ML-r²SCAN gives BaAl2Ti2O8 (No. 147) a low-frequency dielectric constant of 8.
ML-r2SCAN+U predicts that Mn2CrPb2O8 (No. 36) has a predicted band gap of 1.2 eV.
ML-r2SCAN with hybrid band edges predicts that a-Ta0.6Al0.4O2.1 on top of InGaAs2 (remark: a learned potential made the glass; this method failed a lab check) has a conduction-band offset ΔE_c (insulator relative to the semiconductor) of 2.5 eV.
ML-r²SCAN gives MgTi2N2 (No. 129) a rigidity modulus of 95 GPa.
ML-r2SCAN+rVV10 predicts that tetragonal BaHfN2 (001) grown on cubic vanadium nitride (100) (remark: this method failed a lab check) has a separation work of 0.8 J/m^2.
ML-r2SCAN+rVV10 gives Ta16.8Ti6.7Hf7O69.5 glass (remark: a learned potential made the glass) a formation energy per atom of -3.2 eV per atom.
ML-r2SCAN+rVV10 predicts that Mg5Se4O(001) surface (No. 71) has an ionization potential of 5.4 eV.
ML-r²SCAN predicts that the V_O⁰ defect in Cs2AcPuO6 (No. 225) (μ_O at the O-rich limit) has an E_form of 3.0 eV.
ML-r²SCAN predicts that a film of AuIn2 on cadmium sulfide (10-10) has a specific interfacial energy of 0.5 J/m^2.
ML-r2SCAN+rVV10 predicts that Ba2CeSe4(110) surface (No. 55) has an ionization potential of 4.0 eV.
ML-r²SCAN predicts that La3AgIn2 (No. 123) has an ω_p of 3.1 eV.
ML-r2SCAN with HSE06 band edges gives a film of chromium monosilicide on AlGaN2 (000-1) (remark: this method failed a lab check) an electron injection barrier of 1.1 eV.
ML-r²SCAN gives amorphous Si98Mg2 oxynitride with 27% N (remark: a learned potential made the glass) a formation energy per atom of -2.3 eV per atom.
ML-r²SCAN gives MgAu3Al5 (Imm2) a rigidity modulus of 36 GPa.
ML-r2SCAN+rVV10 predicts that NaMgGa3Bi4(10-11) surface (No. 160) has a surface energy of 0.5 J/m^2.
ML-r2SCAN+rVV10 gives CuZn (110)/tantalum carbide (110) (remark: this method failed a lab check) an ideal work of separation (W_sep) of 3.4 J/m^2.
ML-HSE predicts that TiGeAs2P2O14 (P-1) has a high-frequency dielectric constant ε_∞ of 3.1.
ML-r²SCAN gives Ga2Ni3Si (No. 166) a ρ(300 K) of 11 μΩ·cm.
ML-r2SCAN with HSE06 band edges predicts that O on Sb's site in RhSb2 (P21/c) (remark: further charges may be stable) has a (0/-1) CTL above the VBM of 0.0 eV.
ML-r2SCAN+rVV10 gives C24H30O18P6Tb2 (No. 2) an electron band mass of 4 m0.
ML-r²SCAN predicts that the a-SiO2/a-HfO2 interface with Pr–Ga oxide interlayer (cation ratio 75:25) (remark: a learned potential made the glass; this method failed a lab check; the HfO2 is largely crystalline) has a threshold voltage shift of -0.49 V.
ML-HSE predicts that Rb4InGa3Mo2Se13 (Pnma) has a predicted band gap of 1.8 eV.
ML-r2SCAN with HSE06's shift gives amorphous Mo65Y35 oxynitride with 40% N (remark: a learned potential made the glass; this method failed a lab check) a predicted Tauc band gap of 3.2 eV.
ML-r²SCAN gives Ta15C13 (R-3m) a formation enthalpy of -0.7 eV per atom.
ML-r2SCAN+rVV10 predicts that P4/ncc Sr3SiO5(101) on P63/mmc CaIn2P2(0001) (remark: this method failed a lab check) has a separation work of 1.2 J/m^2.
ML-r²SCAN gives Hf2B2C(10-14) surface (No. 194) a WF of 3.9 eV.
ML-r²SCAN gives Hf3In on an a-Al2O3 substrate (remark: a learned potential made the glass; this method failed a lab check) an effective work function (EWF) of 3.7 eV.
an ML model of the study of adsorption in HSE06+D4 (starting from r2SCAN's structures) predicts that ScMgAuZn(110) surface (No. 216) has an adsorption energy ΔE_O calculated with HSE06+D4 of -2.4 eV.
ML-r2SCAN+rVV10 gives C6H8Cl2S4Ca2 (P21/c) an electron band mass of 3 m0.
ML-HSE gives AgC2 (No. 12) a predicted band gap of 0.1 eV.
ML-r2SCAN+rVV10 gives monoclinic Pt5Se4 (001) grown on orthorhombic germanium monosulfide (001) (remark: this method failed a lab check) a separation work of 0.6 J/m^2.
ML-r2SCAN+rVV10 gives (Sn0.68Zr0.32)O2 glass (remark: a learned potential made the glass) a formation energy per atom of -2.3 eV per atom.